Neural-network predictions for possibly hypothetical materials:

GaAs0.6875Sb0.3125/AlAs0.4375Sb0.5625 heterostructure, strained to InAs (001); ML-HSE06+SOC (remark: this method failed a lab check); hole barrier from the first layer into the second 0.46 eV
NaLaTi2O6 (sodium lanthanum titanium oxide) in Pmn2_1; ML-DFT (r2SCAN); estimated band gap 2.71 eV
F6H6Na2Ni3Pd in Pc; ML-r2SCAN+U (remark: without LO-TO splitting); highest zone-center phonon 2261 cm-1
CsCuBeS2 (cesium copper beryllium sulfide) in Cmme; ML-r2SCAN+D4; bulk modulus 30.8 GPa
RbScPb intermetallic in P4/nmm; ML-DFT (r2SCAN); mean lattice thermal conductivity with one isotope of each element at 300 K by the Boltzmann equation in r2SCAN 1.97 W/(m K)
ZnIn2Se4 (100) [I-4]/MgO (100) [Fm-3m]; ML-r2SCAN+rVV10 with HSE06 band edges; valence offset (film less substrate) -0.41 eV
InNiRhSn2 intermetallic in P4/nmm, Ni_Rh–Rh_Ni double antisite, charge: 0; ML-DFT (r2SCAN); energy to exchange two nearby atoms 0.32 eV
MnCoB8 (manganese cobalt boride) in P2/m, (111) facet; ML-DFT (r2SCAN); work function 4.97 eV
CaPt2 intermetallic in Fd-3m, (331) facet; ML-DFT-PBEsol; work function 3.53 eV
CaIn2BiB4 (calcium indium bismuth boride) in Cmmm; ML-DFT (r2SCAN); resistivity at 300 K 16.0 μΩ cm
Cr7Ge (chromium germanide) in Amm2; ML-DFT (r2SCAN); bulk modulus 94 GPa
Al4Cd6Ni2S17Te3Zn6 in Fdd2; ML-DFT (r2SCAN); mean lattice thermal conductivity with one isotope of each element at 300 K by the Boltzmann equation in r2SCAN 3.10 W/(m K)
In2P2Ra2Te in P6_3/mmc; ML-hybrid DFT (HSE06); estimated band gap 0.62 eV
F3H13S13Se2 in P-1; ML-r2SCAN+rVV10; electron effective mass 2.59 m_e
Tb5Sb3 (terbium antimonide) in P6_3/mcm; ML-r2SCAN+rVV10 (remark: 4f levels left out); estimated band gap 0.00 eV
Tl3Fe2S4 (thallium iron sulfide) in Pnma, (001) facet; ML-r2SCAN+U+rVV10; ionization potential 4.71 eV